| crystal | symmetry | theory | transverse sound speed [km/s] |
|---|---|---|---|
| Mn$_{6}$O$_{5}$H$_{7}$ | No. 62 | ML-r2SCAN+U | 2.97 |
| CaAuGa2 | Cmcm | ML-r2SCAN | 2.32 |
| Y$_{8}$CSe$_{4}$S$_{3}$ | No. 166 | ML-r2SCAN | 3.25 |
| BaCa$_{2}$Pt$_{7}$B$_{2}$ | No. 166 | ML-r2SCAN | 2.20 |
| AlV$_{3}$Te$_{6}$ | No. 193 | ML-r2SCAN | 2.29 |
| Ag$_{2}$Ga$_{2}$Te$_{3}$Se | No. 5 | ML-r2SCAN+rVV10 | 1.69 |
| La$_{4}$Cr$_{2}$FeIr$_{15}$ | No. 2 | ML-r2SCAN | 2.22 |
| Ba3La4Si4 | Immm | ML-r2SCAN | 1.95 |
| Ti$_{2}$FePd$_{3}$ | No. 65 | ML-r2SCAN | 2.62 |
| Y2ScNi6Ge3 | I-42m | ML-r2SCAN | 2.68 |
| Rb$_{2}$CdSi$_{2}$Se$_{6}$ | No. 15 | ML-r2SCAN+rVV10 | 1.60 |
| Cu5GaAl2 | I4/mmm | ML-r2SCAN | 2.47 |